Estimates from a network trained on simulations for materials that may not exist (not first-principles results)

[ML-r2SCAN] hexagonal LaPO4: electronic permittivity by r2SCAN = 2.83